Estimates, from a fitted model

For each compound: ML-estimated out-of-plane lattice constant [Å]; ML-estimated volume per atom [Å³ per atom]; ML-estimated bulk modulus [GPa]; ML-estimated melting point [K]
HgSbS3 [P63/mmc] 11.22 24.3 25.9 780
Cu₂Mo₃TeO₁₂ [P6₃, #173] 10.09 13.28 58 1000
Sr₃In₀.₄₉Co₁.₅₁O₆ [R3̄c, #167] 18.27 13.85 119 1700
Na₃Ir₂O₆ [R3̄, #148] 8.46 11.75 98 1200
ScCl₂.₅₂Br₀.₁O₀.₄₉Ag₀.₄₉ [R3̄c, #167] 17.78 22.6 35.3 910
Rb2GaCo3 [P63/mmc] 10.75 27.4 26.6 880
K₂RhN₂ [P3̄m1, #164] 7.86 21.0 34.1 1000
Ba4Nb2SO12 [R3m] 18.14 15.17 72 1700
Ba2MnO2Cl2 [I4/mmm] 17.51 20.8 54 1400
Ca₂NCl [R3̄m, #166] 23.38 19.11 66 1800
SrPPt₂.₆Pd₀.₄ [P4/nmm, #129] 5.70 18.07 128 1600
AgZn₂AlS₄ [I4̄2m, #121] 10.50 20.3 75 1500
Gd7CoF12 [R-3] 11.30 16.30 69 1500
HfCd₂ [P6/mmm, #191] 4.408 20.7 92 1300
AlHoRe [P6̄2m, #189] 6.00 19.11 128 1900
Ba(ZnN)₂ [P3̄m1, #164] 6.31 15.20 95 1500
YCr5 [P6/mmm] 4.231 14.98 117 1700
TiAl₃Bi₅ [P6₃/mcm, #193] 7.52 26.3 54 810
GdNi₄P₂ [P4₂/mnm, #136] 4.116 13.24 159 1600
GdPCo4 [P6/mmm] 5.01 13.43 159 1700
Zr₁.₉Nb₀.₁AlC [P6₃/mmc, #194] 16.85 16.93 129 2200
Sm₂Ge₂O₇ [P4₁, #76] 9.46 13.10 136 1700
CeAlSi₀.₇₃Ge₀.₂₇ [I4₁md, #109] 15.99 22.1 85 1700
Na₂PdBr₄ [P4/ncc, #130] 4.957 29.1 15.0 670
MnB2O4 [I-42d] 7.45 8.96 195 1600
ZnHg3C6S6N6Cl2 [R3c] 8.94 21.2 14.3 540
Gd₀.₉₄Dy₀.₀₆Ni₀.₇₂Bi₁.₉₁ [P4/nmm, #129] 9.56 24.9 70 1300
Hf₂SIr [P6₃/mmc, #194] 9.74 17.78 187 2300
K₂MnSn₂Ge₆N₁₂ [P3̄1m, #162] 9.05 14.11 114 1600
EuRh4B4 [P42/nmc] 5.73 11.99 212 1800
Ba₀.₀₆Sr₀.₉₄MnFeBiO₆ [R3̄c, #167] 13.94 12.10 124 1500
Pb₀.₇Ni₀.₃Se [P4/nmm, #129] 9.76 25.0 40.6 1100